Surrogate-model predictions

formula  theory  remark  W_sep [J m-2]
P-3m1 Co2AlSi2(11-20) on Immm LiC(101)  ML-predicted r2SCAN+rVV10  this method failed a lab check: work of separation  0.67
AuI(001) covered by BaS3(100)  ML-predicted r2SCAN+rVV10  -  0.25